Learned estimates of DFT results for possibly hypothetical materials (not simulated directly)

an ML model of a dielectric-dependent hybrid + spin-orbit coupling run on β-Al0.75In0.25GaO3/β-Al1.5Ga0.5O3 on a (−201) β-Al0.75In0.25GaO3 substrate (remark: this method failed a lab check) finished: hole barrier from the first layer into the second = 0.44 eV